Estimates from a network trained on simulations for materials that may not exist.

## Ta₂C (ditantalum carbide) (space group Pbcn), (110) surface plane
ML-r²SCAN results
surface energy γ: 3.33 J/m²